# ML estimates for possibly hypothetical materials (not simulated directly)

compound & space group & case & functional & remark & result \\
\hline
Zr(0001) on B-ended HfB2(0001) (aluminium diboride structure) & - & - & ML-r2SCAN+rVV10 & this method failed a lab check & ideal work of separation (W_sep) 6.35 J m⁻² \\
CoAlO3 & R32 & chromium atom occupying a cobalt lattice site & ML-HSE06 & further charges may be stable & (+1/0) CTL above the VBM 1.07 eV \\